Estimated by a model fitted to DFT

Compound  Theory  Work of separation [J/m²]
cubic antiperovskite Ca3PN(110)/orthorhombic Ag2GeO3(001)  ML-estimated r2SCAN+rVV10  2.83